Task: estimate the ML-r²SCAN result for RhFe in Cmcm.
Answer: lowest plasma frequency 4.21 eV

Q: What does ML-r2SCAN+rVV10 give for BiZr6Sb2As3 in C2/m?
A: The cohesive energy with spin-orbit coupling is 5.33 eV/atom.

Task: estimate the ML-r2SCAN+rVV10 shifted to the HSE06 gap result for ordered Mg0.8Cd0.2S in R3m.
Answer: birefringence at long wavelengths 0.0193

Q: What does ML-r²SCAN give for Na2RbBO3 in Pmmn?
A: The zero point energy is 71.9 meV/atom.

Q: What does ML-r²SCAN give for Nb3NiLa2Si2 in P3m1?
A: The Poisson ratio is 0.316.

Task: estimate the ML-r²SCAN result for AlPt3Ta2 in Cmmm.
Answer: sunlight absorbed by an opaque piece 39.5 %

Task: estimate the ML-HSE result for BiCdO2F in P21/m.
Answer: refractive index 1.98

Task: estimate the ML-r²SCAN result for PdCoSi2 in Pmc2_1.
Answer: width of hyperbolic range 0.001 eV